Estimates, from a fitted model

Columns: ML-estimated bandgap [electron volts]; ML-estimated formation enthalpy [eV/at.]; ML-estimated atomic volume [Å³]
CoIrO$_{6}$Y$_{2}$ | 0.62, -2.53, 11.47
Ta1.94Nb0.06Tl4S11 | 1.7, -0.58, 25.8
Mn7SiSe12 (I41/acd) | 1.3, -0.69, 22.0
Sr$_{8}$Ca$_{2}$MgSi$_{2}$As$_{10}$ | 1.3, -1.12, 27.3
CsK(PSe$_{4}$)$_{2}$ | 2.3, -0.56, 30.8
SrLi$_{2}$SnSe$_{4}$ | 2.2, -1.28, 25.1
LiAlSnO$_{4}$ | 5.0, -2.59, 10.33
Li2CoSn2.94Si0.06S8 (Fd-3m) | 1.4, -0.75, 20.3
Ba$_{2}$CdO$_{3}$ | 3.2, -2.40, 18.19
NaSi$_{2}$Hg$_{6}$As$_{3}$N$_{12}$ | 2.0, 0.04, 14.19
Li2In2Ge0.95Sn0.05S6 | 3.4, -0.92, 22.5
Rb2Sn2IBr5 | 2.0, -1.26, 37.9
Li$_{0.06}$Na$_{0.94}$Br | 6.9, -1.87, 26.4
Cs$_{2}$BiSe$_{8}$ | 1.4, -0.53, 33.1
NiIn$_{1.4}$Tb$_{0.6}$O$_{4}$ | 2.6, -2.12, 11.96
KFe$_{2}$I$_{3}$Sb$_{2}$O$_{9}$ | 1.9, -1.44, 19.61
Al$_{1.3}$Cu$_{0.7}$Se$_{2.5}$ | 2.2, -0.88, 22.7
Ga$_{2}$Si$_{0.85}$Sn$_{0.15}$PbS$_{6}$ | 2.6, -0.80, 22.7
Cs$_{6}$CoS$_{4}$ | 2.0, -1.17, 37.5
BaY$_{0.99}$Sc$_{0.01}$Si$_{4}$N$_{7}$ | 4.9, -1.48, 11.90
Ba2YNb0.9Sb0.1O6 | 3.8, -3.39, 14.98
PrMn$_{0.94}$Cd$_{0.06}$PO | 0.8, -2.09, 17.35
LiGa$_{0.33}$In$_{0.67}$Te$_{2}$ | 1.8, -0.70, 30.9
Pb$_{0.14}$Sn$_{0.86}$Se | 0.49, -0.43, 27.2